Crystal; Symmetry; Method; Result
KLuGe2O6; C2/c; ML-HSE; ε∞ 3.01
Ba₄Ga₂HfSeO₁₂; C2/m, #12; ML-r²SCAN; electronic part of the relative permittivity at the r²SCAN level 4.70
Cu2MgTiS4; P2/m; ML-r²SCAN+U; ε∞ 11.6
BaY2F8; C2/m; ML-r²SCAN; electronic part of the relative permittivity at the r²SCAN level 2.45
KU(BO₃)₂; R3̄, #148; ML-r²SCAN+U and HSE06; ε∞ 3.01
Ca₆MgAlGe₂O₁₂; P1̄, #2; ML-r²SCAN; ε∞ 3.64
Ag2CdIn2S5; Cm; ML-r²SCAN; electronic part of the relative permittivity at the r²SCAN level 6.66
K₂TaSbO₆; P23, #195; ML-r²SCAN; electronic part of the relative permittivity at the r²SCAN level 3.37
Rb₂Zn₃P₄H₄O₁₆; P1̄, #2; ML-HSE; ε∞ 2.34
Ca₂Mg₂As₂O; I4/mmm, #139; ML-HSE; ε∞ 7.21
Dy3Au3P4; I-43d; ML-r²SCAN; ε∞ 18.9
TaS₂I; Pnma, #62; ML-r²SCAN and r²SCAN+rVV10; ε∞ 8.4
LiInGe; F4̄3m, #216; ML-HSE; ε∞ 18.1
AuBS₂; Ibam, #72; ML-HSEsol; ε∞ 5.84
Ba₂Al₃BS₈; Pm, #6; ML-r²SCAN and r²SCAN+rVV10; ε∞ 4.41
NdLuGaAlO₆; P1̄, #2; ML-HSE; ε∞ 3.91
RbNdTeSe; Pc, #7; ML-r²SCAN and r²SCAN+rVV10; ε∞ 5.62
Ca₂Mo₃O₈; P1̄, #2; ML-HSE06, on the structure from r²SCAN+U; ε∞ 4.69
yttrium metaphosphate; P2, #3; ML-r²SCAN; ε∞ 2.49
HgAl₂Se₄; I4̄, #82; ML-r²SCAN and r²SCAN+rVV10; ε∞ 6.39
(H₃O)In(HAsO₃)₂; P6₃mc, #186; ML-HSE; ε∞ 2.73
DyAs2O4Br; P4/mmm; ML-r²SCANh; ε∞ 4.95
Ag₂P₂O₅F₂; C2/c, #15; ML-HSE; ε∞ 2.57
BiSiBO5; P31; ML-r²SCAN; ε∞ 3.81
MgTi₇V₇O₂₄(SO₄); P1, #1; ML-r²SCAN+U and HSE06; ε∞ 4.62
K4ZnO3; Cc; ML-r²SCAN; ε∞ 2.96
BiZnO₃; R3̄, #148; ML-PBEsol+U; ε∞ 8.8
ordered ZnSn₀.₅Ge₀.₅Sb₂; I4̄, #82; ML-r²SCAN; electronic part of the relative permittivity at the r²SCAN level 17.6
Sr₂ZnF₆; Cmce, #64; ML-HSE; ε∞ 2.17
HfVHN3; P-1; ML-r²SCAN; electronic part of the relative permittivity at the r²SCAN level 9.6
Li₂AgF₅; C2/m, #12; ML-HSE; ε∞ 2.64
Pr3Hf3Pb3AuO18; Imm2; ML-r²SCAN; ε∞ 5.32